tetragonal ZnLa3N3 (P4/mmm, No. 123) by ML-r2SCAN meta-GGA → Drude plasma frequency 3.2 eV
tetragonal RhIrNi2GaIn (I-4m2, No. 119) by ML-r2SCAN, from the Fermi surface → average unscreened plasma frequency 4.1 eV